Surrogate-model predictions

{"compound": "delafossite PtCoO2(0001)/cubic VH2(111) interface", "method": "ML-r2SCAN+rVV10", "W_sep [J/m^2]": 4.5}
{"compound": "rutile IrO2(101)/orthorhombic NbB(010) interface", "method": "ML-r2SCAN+rVV10", "W_sep [J/m^2]": 5.34}